Predictions of a model fitted to DFT for known or invented materials (not calculations).

[ML-DFT (r2SCAN)] glassy Ta₀.₈₉Ti₀.₀₈Nb₀.₀₃Ox (remark: a learned potential made the glass): static dielectric constant = 20.0
[ML-DFT (r2SCAN)] glassy lanthanum aluminum oxynitride (La₀.₅₅Al₀.₄₅O₀.₃₉₆N₀.₇₃₆) (remark: a learned potential made the glass): static dielectric constant = 22.6